Estimates for ideal, clean interfaces

{"compound": "bcc Li(110)/trigonal CaMg2Bi2(0001) interface", "method": "surrogate r2SCAN+rVV10", "remark": "this method failed a lab check: work of separation", "ideal work of separation (W_sep) [J m-2]": 0.96}
{"compound": "CuZn(110)/KCl(110)", "method": "surrogate r2SCAN+rVV10", "remark": "this method failed a lab check: a work of adhesion's change between two substrates", "separation work [J m-2]": 0.42}
{"compound": "hexagonal Zr(10-11)/tetragonal ZnF2(101) interface", "method": "surrogate r2SCAN+rVV10", "remark": "this method failed a lab check: work of separation", "ideal work of separation (W_sep) [J m-2]": 3.08}
{"compound": "L21 Co2FeAl(100)/rhombohedral NaTmS2(10-14) interface", "method": "surrogate r2SCAN+rVV10", "remark": "this method failed a lab check: work of separation", "ideal work of separation (W_sep) [J m-2]": 2.01}